At the ML-r²SCAN+rVV10 level, a BaH2 (001) [Pnma]/BP (111)A [F-43m] stack, fit 2 (remark: this method failed a lab check) shows an ideal work of separation of 1.8 J/m².
According to ML-r²SCAN+rVV10, a-Se-Ge-P (27 at.% Ge and 25 at.% P, balance Se) (remark: a learned potential made the glass) has a mass density of 4.0 g/cm3.
According to ML-r2SCAN meta-GGA, the (10-17) surface of rhombohedral tin zirconium nitride Sn2Zr5N8 (space group No. 166) has a surface energy σ of 0.9 J/m².
According to ML-r2SCAN meta-GGA, a neutral vacant S site (VS) in monoclinic SnS2O7 (space group No. 14) (at the S-rich extreme) has a defect formation enthalpy ΔHf of 5.8 eV.
At the ML-r2SCAN meta-GGA level, an AgPt gate electrode on amorphous HfO2, with 2 interfacial O atoms per nm² (remark: a learned potential made the glass) shows a rigid work of separation of 2.0 J/m².
According to ML-HSE06 + spin-orbit coupling, the In0.9375Al0.0625As0.5625P0.4375–Hg0.125Zn0.875S0.375Te0.625 heterointerface (substrate: GaAs(001)) (remark: this method failed a lab check) has a conduction band offset Ec(second layer) − Ec(first layer) of 0.6 eV.
At the ML-r2SCAN meta-GGA level, the (100) surface of Ag2MgSnTe4 (space group I-42m) shows a VBM depth below vacuum of 5.4 eV.
At the ML-r²SCAN with HSE06 band edges level, a film of BaSi on BeTe (001) (remark: this method failed a lab check) shows a ΦBn of 1.3 eV.
According to ML-r²SCAN+rVV10, BiPaS4 (space group C2/m) has an effective hole mass of 0.9 mₑ.
At the ML-r²SCAN+rVV10 level, orthorhombic AgGaSeS (space group No. 24) (temperature: 300) shows an isotropic average of the lattice thermal conductivity tensor at 300 K without isotopic disorder (phonon Boltzmann equation, r2SCAN meta-GGA) of 0.5 W/(m K).
At the ML-r²SCAN+U+rVV10 level, MgMn4CuO6 (space group P31m) shows a predicted band-gap energy of 0.7 eV.
According to ML-r2SCAN meta-GGA, monoclinic Rh-Pt-Mg compound Rh3PtMg2 (space group No. 10) has an ωp of 5.3 eV.
According to ML-r2SCAN meta-GGA, tetragonal Mn5Cu9Si2Ge2 (space group No. 107) has a shear elastic modulus of 52 GPa.
According to ML-r2SCAN meta-GGA, CaSi2O5 (space group P-1) has an effective hole mass of 4 mₑ.
At the ML-r²SCAN+rVV10 with HSE06 band edges level, W (110)/SrMoO4 (001) (scheelite type) shows a ΦBn of 0.8 eV.
According to ML-r2SCAN meta-GGA, the (103) surface of Ba2Na2NiO2Se2 (space group I4/mmm) (from the bulk band edges) has a VBM depth below vacuum of 3.5 eV.
At the ML-r2SCAN meta-GGA level, Chevrel-phase SrMo6S8 (remark: without LO-TO splitting) shows a highest optical phonon frequency at Γ of 422 cm⁻¹.
According to ML-r²SCAN+rVV10, the As (0001)/1L PtTe2 junction has an unrelaxed W_sep of 0.3 J/m².
According to ML-r2SCAN meta-GGA, tetragonal titanium nickel hydride TiNi4H (space group No. 83) has a predicted band-gap energy of 0.0 eV.
According to ML-r2SCAN meta-GGA, hexagonal Co-Al-Sn compound CoAl6Sn2 (space group No. 189) has an ωp of 5.3 eV.
At the ML-r²SCAN with HSE06 band edges level, a film of Zr5Pb3 on Si (111), with In segregated at the interface (remark: this method failed a lab check) shows a ΦBn of 0.4 eV.
According to ML-r2SCAN meta-GGA, Sn2O3 (space group F-43m) has an effective hole mass of 1.3 mₑ.
At the ML-r2SCAN meta-GGA level, the (20-1) surface of monoclinic Te2MnSe4 (space group No. 4) shows a surface energy σ of 0.1 J/m².
According to an ML model of the study of adsorption in HSE06+D4 (starting from r²SCAN's structures), the (110) surface of Ni2NbPd (space group Fm-3m) has a Cl adsorption energy (HSE06+D4) of -2.3 eV.
At the ML-r2SCAN meta-GGA level, the (011) surface of LiCoPtS4 (space group Imma) (from the bulk band edges) shows a VBM depth below vacuum of 4.9 eV.
At the ML-r2SCAN meta-GGA level, a largely disordered ScTc gate electrode on amorphous Al2O3 (remark: a learned potential made the glass; this method failed a lab check) shows a gate electrode EWF of 3.5 eV.
At the ML-r2SCAN meta-GGA level, hexagonal Al4Se3S (space group No. 186) shows an average electron effective mass of 0.6 mₑ.
At the ML-r²SCAN with HSE06 band edges level, a film of TaNi2 on AlN (0001) (remark: this method failed a lab check) shows a ΦBn of 2.9 eV.
At the ML-r2SCAN meta-GGA level, SmBi3V4O16 (space group C222) shows an effective hole mass of 1.8 mₑ.
At the ML-HSE06 + spin-orbit coupling level, the Cd0.25Mg0.75Se0.6875Te0.3125–CdS0.25Se0.625Te0.125 heterointerface (substrate: GaSb(110)) (remark: this method failed a lab check) shows a valence band offset Ev(first layer) − Ev(second layer) of -0.2 eV.
At the ML-r²SCAN+rVV10 level, triclinic thallium gallium bismuth oxide TlGaBi2O5 (space group No. 2) shows a shear elastic modulus of 20 GPa.
At the ML-r2SCAN meta-GGA level, N3Sb on amorphous HfSiO4 (remark: a learned potential made the glass) shows a rigid work of separation of 1.0 J/m².